## tetragonal Hg₂ReRh₃Al₄ in P4̄m2
ML-r2SCAN results
C44: 43.1 GPa

## CsCrP2O7 in P21/c
ML-r2SCAN+U shifted to the HSE06 gap results
real refractive index (589 nm): 1.70

## triclinic C₁₁H₉BrP₂O₄ in P1̄
ML-r2SCAN + spin-orbit coupling results
valence-band spin-splitting strength αv: 0.0000 eV Å

## tetragonal CaPtMn₂Ga in I4̄
ML-r2SCAN results
E_coh with spin-orbit coupling: 3.85 eV atom⁻¹

## Hf2Mg3In2SnRu in Cmc21
ML-r2SCAN results
highest plasma frequency ωp in any direction: 3.02 eV

## orthorhombic La₇U₃Co₃ in Ama2
ML-r2SCAN results
highest plasma frequency ωp in any direction: 1.67 eV

## orthorhombic AuZnS₂ in Ibam
ML-HSE06 results
mean atomic volume: 21.6 Å3/atom

## monoclinic Ba₂LaF₇ in P2₁/c
ML-r2SCAN + spin-orbit coupling results
spin-orbit-induced spin splitting in the valence band: 0.00 meV

## monoclinic Cs₃Y₂CeS₆ in C2/m
ML-r2SCAN+rVV10 results
mean atomic volume: 29.7 Å3/atom

## monoclinic NiScO₃ in P2₁/c, 300 K
ML-r2SCAN results
wavenumber below which vibrational modes carry 90% of the heat current: 255 1/cm

## orthorhombic MgCl₂ in Pnnm
ML-r2SCAN and r2SCAN+rVV10 results
electronic polarizability: 5.60 Å³ per formula unit

## triclinic Ga₁₄H₁₄ZnN₁₀ in P1̄
ML-r2SCAN+rVV10 shifted to the HSE06 gap results
threshold energy for direct absorption of 1 per micrometer: 3.50 eV